ML-r2SCAN+rVV10 gives amorphous K49S41Se10 (remark: a learned potential made the glass) a volumetric mass density of 3.11 g/cm³.

ML-r2SCAN+rVV10 predicts that amorphous Hf22.3Si14.9O39.6N23.2 (remark: a learned potential made the glass) has a volumetric mass density of 7.20 g/cm³.

ML-r2SCAN+rVV10 predicts that amorphous Li46Si43Al11 oxide (remark: a learned potential made the glass) has a volumetric mass density of 2.41 g/cm³.

ML-r2SCAN+rVV10 gives amorphous germanium-arsenic-phosphorus-selenium (28 at.% Ge, 24 at.% As, 10 at.% P and 38 at.% Se) (remark: a learned potential made the glass) a volumetric mass density of 4.44 g/cm³.

ML-r2SCAN+rVV10 gives amorphous barium-antimony-selenium (34 at.% Ba, 29 at.% Sb and 37 at.% Se) (remark: a learned potential made the glass) a volumetric mass density of 5.33 g/cm³.

ML-r2SCAN+rVV10 gives amorphous Si31.8Al3.8Ba2.3O43.5N18.7 (remark: a learned potential made the glass) a volumetric mass density of 2.81 g/cm³.

ML-r2SCAN+rVV10 predicts that amorphous Si-W-Al-O (cation ratio Si:W:Al = 46:27:27) (remark: a learned potential made the glass) has a volumetric mass density of 3.51 g/cm³.

ML-r2SCAN+rVV10 predicts that amorphous gallium-tellurium-sulfur (16 at.% Ga, 37 at.% Te and 47 at.% S) (remark: a learned potential made the glass) has a volumetric mass density of 4.26 g/cm³.

ML-r²SCAN predicts that nickel-iron-boron glass (42 at.% Ni, 30 at.% Fe and 28 at.% B) (remark: a learned potential made the glass) has a volumetric mass density of 7.72 g/cm³.

ML-r2SCAN+rVV10 predicts that amorphous Mg69Si31 oxide (remark: a learned potential made the glass) has a volumetric mass density of 2.89 g/cm³.

ML-r2SCAN+rVV10 predicts that amorphous Se52Pb48 oxide (remark: a learned potential made the glass) has a volumetric mass density of 6.26 g/cm³.

ML-r²SCAN gives copper-lanthanum glass (88 at.% Cu and 12 at.% La) (remark: a learned potential made the glass) a volumetric mass density of 8.12 g/cm³.